# Properties predicted by machine learning for possibly hypothetical materials

formula  space group  method  remark  estimated band gap [eV]
hexagonal La8Se11  #193  ML-HSE06 hybrid DFT  -  0.00
monoclinic Y4GeAs2S  #10  ML-HSE06 hybrid DFT  -  0.00
monoclinic PbInMo2Cl  #11  ML-HSE06 hybrid DFT  -  0.00
La4VFeCo2N10  P4/mmm  ML-HSE06 hybrid DFT  -  0.00
orthorhombic Sr2Ca3Ac2Pr3Cr5O20  #29  ML-HSE06 hybrid DFT  4f levels left out  3.70
pyrochlore Lu2Ru2O7  -  ML-HSE06 hybrid DFT  -  1.57
monoclinic Zn2CrF6  #14  ML-HSE06 hybrid DFT  -  3.03
Ni(BrO3)2  P21/c  ML-HSE06 hybrid DFT  -  4.15